| Crystal | Symmetry | Case | Method | Remark | Result |
|---|---|---|---|---|---|
| Ca4EuSn3Se8 | R-3m | - | ML-r2SCAN meta-GGA | - | formation energy -1.58 eV per atom |
| (01$\bar{1}$8) SrSn$_3$Se$_4$ surface | No. 166 | - | ML-r2SCAN+rVV10 | - | ionization potential 4.07 eV |
| Sr$_4$Mg$_3$TiN$_6$ | No. 2 | - | ML-r2SCAN meta-GGA | - | mean electron effective mass 0.48 electron masses |
| La$_2$GaN$_3$ | No. 15 | S$_{N}$ center | ML-HSE06 hybrid DFT | further charges may be stable | transition level above valence band (0/-1) 2.56 eV |